crystal; theory; remark; band offset VBM(RbNdSe2) − VBM(Sr3SiO5) [eV]
R-3m RbNdSe2(0001) on P4/ncc Sr3SiO5(101); ML-r2SCAN+rVV10 with HSE06 band edges; 4f levels left out; 1.96